{"compound": "Au (100)–single-layer ZrS₃ interface", "method": "ML-r²SCAN+rVV10", "unrelaxed work of adhesion [J m-2]": 0.6}
{"compound": "PdBi₂–single-layer PtTe₂ interface", "method": "ML-r²SCAN+rVV10", "unrelaxed work of adhesion [J m-2]": 0.5}
{"compound": "monolayer HfS2 on NbN(100)", "method": "ML-r²SCAN+rVV10", "unrelaxed work of adhesion [J m-2]": 1.5}
{"compound": "IrTe₂–single-layer WSSe (S side down) interface", "method": "ML-r²SCAN+rVV10", "unrelaxed work of adhesion [J m-2]": 0.3}
{"compound": "In (001)–single-layer MoTe₂ interface", "method": "ML-r²SCAN+rVV10", "unrelaxed work of adhesion [J m-2]": 0.4}
{"compound": "Ag (111)–single-layer α-In₂Se₃ (tetrahedral In down) interface", "method": "ML-r²SCAN+rVV10", "unrelaxed work of adhesion [J m-2]": 0.5}
{"compound": "monolayer PbI2 on TaC(100)", "method": "ML-r²SCAN+rVV10", "unrelaxed work of adhesion [J m-2]": 0.4}
{"compound": "Os (0001)–single-layer WSi₂N₄ interface", "method": "ML-r²SCAN+rVV10", "unrelaxed work of adhesion [J m-2]": 0.5}
{"compound": "Cu (111)–single-layer HfS₂ interface", "method": "ML-r²SCAN+rVV10", "unrelaxed work of adhesion [J m-2]": 1.0}
{"compound": "monolayer MoSi2N4 on RuO2(110)", "method": "ML-r²SCAN+rVV10", "unrelaxed work of adhesion [J m-2]": 0.4}
{"compound": "monolayer h-BN on TiC(100)", "method": "ML-r²SCAN+rVV10", "unrelaxed work of adhesion [J m-2]": 0.4}
{"compound": "monolayer PbI2 on Zn(10-10)", "method": "ML-r²SCAN+rVV10", "unrelaxed work of adhesion [J m-2]": 0.3}
{"compound": "monolayer WS2 on TiN(100)", "method": "ML-r²SCAN+rVV10", "unrelaxed work of adhesion [J m-2]": 0.7}
{"compound": "1T-TaSe₂–single-layer PtSe₂ interface", "method": "ML-r²SCAN+rVV10", "unrelaxed work of adhesion [J m-2]": 0.3}
{"compound": "ZrSiS–single-layer TiS₃ interface", "method": "ML-r²SCAN+rVV10", "unrelaxed work of adhesion [J m-2]": 0.3}
{"compound": "Ni (100)–single-layer TiS₃ interface", "method": "ML-r²SCAN+rVV10", "unrelaxed work of adhesion [J m-2]": 3.4}
{"compound": "IrO₂ (110)–single-layer ZrS₃ interface", "method": "ML-r²SCAN+rVV10", "unrelaxed work of adhesion [J m-2]": 0.8}
{"compound": "ZrC (100)–single-layer ZrSe₂ interface", "method": "ML-r²SCAN+rVV10", "unrelaxed work of adhesion [J m-2]": 0.8}
{"compound": "monolayer MoTe2 on Pt(110)", "method": "ML-r²SCAN+rVV10", "unrelaxed work of adhesion [J m-2]": 1.8}
{"compound": "1T-TaS₂–single-layer h-BN interface", "method": "ML-r²SCAN+rVV10", "unrelaxed work of adhesion [J m-2]": 0.3}
{"compound": "CoSi₂ (110)–single-layer α-In₂Se₃ (tetrahedral In down) interface", "method": "ML-r²SCAN+rVV10", "unrelaxed work of adhesion [J m-2]": 0.8}
{"compound": "TiTe₂–single-layer MoSi₂N₄ interface", "method": "ML-r²SCAN+rVV10", "unrelaxed work of adhesion [J m-2]": 0.3}
{"compound": "monolayer PtS2 on Ag(100)", "method": "ML-r²SCAN+rVV10", "unrelaxed work of adhesion [J m-2]": 0.9}
{"compound": "Ir (111)–single-layer BiOI interface", "method": "ML-r²SCAN+rVV10", "unrelaxed work of adhesion [J m-2]": 0.6}